Approximate values: calculated results with some random noise added.

Estimated lowest energy found relative to the nearest pair (charge +3, 3.79 Å apart) for the (F(O) + Sn(Zn)) complex in wurtzite ZnO (approximate DFT (r2SCAN)): -0.6 eV.
Evaluating the hole barrier from the first layer into the second for the AlAs1−xPx (x = 0.9375)/GaP heterojunction on a (110) GaP substrate with approximate HSE06 + SOC gives -0.52 eV.
With the approximate LDA (VASP, on a learned potential's structure) functional, the segregation energy per defect for a Σ7(123) grain boundary in W with F at interstitial site 1 works out to about -3.23 eV.
Note that the approximate DFT (r2SCAN) upper bound on the migration barrier (within the (0 1 0) plane) for calcium hopping between interstitial positions in HfO2 (Pca2_1, polar orthorhombic, charge state +2) (remark: r2SCAN's barrier changed by +0.47 eV from the smaller supercell to the larger, so it may not be converged in the cell's size) is about 1.90 eV.
For the (Sn(Ga) + Sn(Ga)) complex in beta-Ga2O3 (C2/m), the binding energy (positive if they attract) (between neutral defects) at the approximate hybrid DFT (HSE06) level of theory is about -0.76 eV.
Note on the (Mg(Zr) + Mg(Zr)) complex in monoclinic ZrO2 (P2_1/c) (remark: the host may rearrange around Mg_Zr–Mg_Zr(0)): binding energy (positive if they attract) (between neutral defects) with approximate hybrid DFT (HSE06) is 1.70 eV.
Q: What is the approximate LDA (Quantum ESPRESSO, on a learned potential's structure) segregation energy per defect for a Σ5(210) grain boundary in Cu (structure 2) with S at interstitial site 2? A: about -0.75 eV.
Approximate DFT (r2SCAN) puts the solute-vacancy binding energy (positive if they attract) for Sn migration by the vacancy mechanism in Rh (Fm-3m, fcc, on Rh's site, paired with a vacancy of Rh) at 0.33 eV.
What does approximate hybrid DFT (HSE06) give for the transition level above valence band (+1/0) of the (Hf(La) + V(La)) complex in hexagonal La2O3 (P-3m1)? 1.0 eV.
For vacancy-mediated manganese diffusion on the aluminum sublattice in Al (Fm-3m, fcc), the activation energy of diffusion at the approximate DFT (r2SCAN) level of theory is 1.7 eV.
The approximate DFT (r2SCAN) functional places the transition level above valence band (+2/+1) for N on O's site next to a vacancy of O in hexagonal La2O3 (P-3m1) (remark: a level of N_O–v_O may be missing) at about 1.33 eV.
For P-1 Te3SeO8(001) on F-43m BAs(110), the approximate r2SCAN+rVV10 with HSE06 band edges conduction offset (film less substrate) is -0.76 eV.
For the LaGaO3/PbZrxGe1−xO3 (x = 0.5) heterojunction on a (001) PbZr0.5Ge0.5O3 substrate, the hole barrier from the first layer into the second expected from approximate dielectric-dependent hybrid + SOC is -0.92 eV.
The predicted binding energy (positive if they attract) (between neutral defects) for the (Ca(Hf) + Sn(Hf)) complex in baddeleyite-type HfO2 (remark: the host may rearrange around Ca_Hf–Sn_Hf(0); the host may rearrange around Ca_Hf(0)), using approximate hybrid DFT (HSE06), is -0.20 eV.
With exchange and correlation described by approximate DFT (r2SCAN), the activation energy of diffusion for Si migration by the vacancy mechanism in Pt (Fm-3m, fcc, on Pt's site, paired with a vacancy of Pt) (remark: The final single points moved r2SCAN's barrier by -0.10 eV, so it depends on the k-points, or on which electronic state a run finds) is 1.1 eV.
With exchange and correlation described by approximate DFT (r2SCAN), the energy relative to the main interface site (in place of Si, in the second atomic layer of Si) for Si0.5Ge0.5 on (001) Si with B substitution for either Ge or Si at the interface (1.69·10¹⁴ at./cm²) (remark: the alloy is an ordered stand-in) is 0.1 eV.
For a vacancy of Ga next to a vacancy of P in zinc-blende GaP (F-43m) (remark: v_Ga can rearrange into a lower defect; v_P can rearrange into a lower defect), we find the approximate hybrid DFT (HSE06) binding energy (positive if they attract) (between neutral defects) to be about 2.8 eV.
